LaGe on Ga2AsSb(001) by ML-r²SCAN → energy per unit interface area -0.48 J/m^2
film of Ni3Sn4 on InGaAs2(110) by ML-r²SCAN → energy per unit interface area 0.79 J/m^2
film of Re on β-Ga2O3(-201) by ML-r²SCAN → energy per unit interface area 1.99 J/m^2
film of Ni3B on ZnS(001) by ML-r²SCAN → energy per unit interface area 1.47 J/m^2
film of ScCo on AlP(001) by ML-r²SCAN → energy per unit interface area 0.16 J/m^2
RhGa on InGaAs2(110) by ML-r²SCAN → energy per unit interface area 0.89 J/m^2
film of Pt3Sn on ZnSe(001) by ML-r²SCAN → energy per unit interface area 0.93 J/m^2
film of SrSi on InAlAs2(001) by ML-r²SCAN → energy per unit interface area -0.60 J/m^2
Pt2Si on CdTe(001) by ML-r²SCAN → energy per unit interface area 0.96 J/m^2
film of PdCu3 on Ge(111) by ML-r²SCAN → energy per unit interface area 0.39 J/m^2
film of HfGe on β-Ga2O3(100) by ML-r²SCAN → energy per unit interface area -2.60 J/m^2
film of ScCu2Ga on AlN(10-10) by ML-r²SCAN → energy per unit interface area 1.23 J/m^2
film of HfSn on α-Ga2O3(0001) by ML-r²SCAN → energy per unit interface area -3.53 J/m^2
CaAl2 on GaAs(001) by ML-r²SCAN → energy per unit interface area -0.30 J/m^2
film of Ru on O-terminated diamond(001) by ML-r²SCAN → energy per unit interface area 0.77 J/m^2
film of Yb3Si5 on c-BN(001) by ML-r²SCAN → energy per unit interface area 3.73 J/m^2